Crystal & Space group & Case & Method & Remark & Result \\
\hline
orthorhombic SrTl4CdTe2Se2 & No. 71 & - & ML-r²SCAN & - & total (electronic + ionic) dielectric constant 45.2 \\
beta-Ca & - & isolated Cu solute atom & ML-r²SCAN & - & heat of solution with respect to the pure elemental solute 0.72 eV \\
amorphous Si72Mg28 oxynitride with 17% N & - & - & ML-r2SCAN+rVV10 & a learned potential made the glass & modulus of elasticity 104 GPa \\
orthorhombic AlTl3Zn2Rh5 & No. 57 & (100) surface plane & ML-r²SCAN & - & work function φ 4.32 eV \\
film of Fm-3m LiCl(100) on P6_3mc ZnO(0001)A & - & - & ML-r2SCAN+rVV10 & this method failed a lab check & work of interfacial separation 0.95 J m-2 \\
monoclinic SrAuZn & No. 12 & - & ML-r²SCAN & - & estimated Eg 0.00 eV \\
VIr on InAlAs2(110) & - & - & ML-r²SCAN & - & interface energy E_int 1.13 J m-2 \\
Nb6Fe6Co2PtW & I4/mmm & - & ML-r²SCAN & - & estimated Eg 0.00 eV \\